Rough figures, taken from calculations and perturbed at random

Within approximate HSE06 hybrid DFT, a N–C defect pair (NO–CO) in monoclinic HfO2 in P21/c (remark: a level of C_O–N_O may be missing) is found to have a binding energy E_b for C_O[+2] + N_O[−1] ⇌ (C_O-N_O)[+1] (energy cost of separating the pair) of 2.2 eV.